Machine-learning estimates, not calculations

1. Zr-ended orthorhombic perovskite-structured SrZrO3 (101) covered by Al (001): ML-r2SCAN+rVV10 (remark: this method failed a lab check: a work of adhesion's change between two substrates) W_sep 1.43 J/m^2
2. SrTl (110) (Pm-3m)/Ca3BiN (110) (Pm-3m): ML-r2SCAN+rVV10 (remark: this method failed a lab check: work of separation) W_sep 0.88 J/m^2
3. HgPo (100) (Fm-3m)/ZrC (100) (Fm-3m): ML-r2SCAN+rVV10 W_sep 1.19 J/m^2
4. Ag (110) (Fm-3m)/NbN (100) (Fm-3m): ML-r2SCAN+rVV10 W_sep 1.44 J/m^2
5. InN (11-20) (P6_3mc)/BaPdS2 (110) (Cmcm): ML-r2SCAN+rVV10 W_sep 0.96 J/m^2
6. Sc2C (0001) (P-3m1)/Ag3Sn (100) (Pmmn): ML-r2SCAN+rVV10 W_sep 2.58 J/m^2
7. MgWO4 (110) (P2/c)/LiAlSi (110) (F-43m): ML-r2SCAN+rVV10 W_sep 0.84 J/m^2
8. P-3m1 Li2CeP2(0001) on P-6m2 GaSe(0001): ML-r2SCAN+rVV10 W_sep 0.26 J/m^2